Surrogate-model predictions

| formula | symmetry | system | method | remark | result |
|---|---|---|---|---|---|
| IGZO | P2/m, no. 10 | (W$_{Ga}$–Mg$_{Zn}$) defect complex, atomically ordered alloy | ML-predicted HSE | shallow levels aren't counted | (3+/2+) level relative to the valence band maximum 1.99 eV |
| monoclinic HfO2 | P21/c | P on Hf's site next to interstitial K | ML-predicted HSE | - | binding energy of the complex (P$_{Hf}^{+}$ + K$_{i}^{+}$ ⇌ (P$_{Hf}$-K$_{i}$)$^{2+}$, positive = bound) 0.52 eV |
| h-boron nitride | P6$_3$/mmc, no. 194 | (Fe$_{i}$–P$_{B}$) defect complex | ML-estimated HSE | shallow levels aren't counted | acceptor ionization energy (0/-) 4.42 eV |
| tetragonal zirconia | P4$_2$/nmc, no. 137 | nitrogen interstitial migration, q = -1 | ML-predicted HSE | - | migration barrier 1.28 eV |
| zinc oxide | - | (Y$_{Zn}$–Ta$_{Zn}$) defect complex | ML-estimated HSE | shallow levels aren't counted | (4+/3+) level's depth below the conduction band minimum 1.2 eV |
| bixbyite indium oxide | - | (Cd$_{In}$–C$_{In}$) defect complex | ML-estimated HSE | shallow levels aren't counted | (2+/+) level relative to the valence band maximum 0.34 eV |
| 4H-silicon carbide | P6$_3$mc, no. 186 | (H$_{i}$–Mg$_{C}$) defect complex | estimated HSE | - | binding energy of the complex (Mg$_{C}^{+}$ + H$_{i}^{+}$ ⇌ (Mg$_{C}$-H$_{i}$)$^{2+}$, positive = bound) 1.21 eV |
| germanium | - | (N$_{i}$–Sb$_{Ge}$) defect complex | ML-HSE | - | binding energy of the complex (Sb$_{Ge}^{+}$ + N$_{i}^{0}$ ⇌ (Sb$_{Ge}$-N$_{i}$)$^{+}$, positive = bound) 0.21 eV |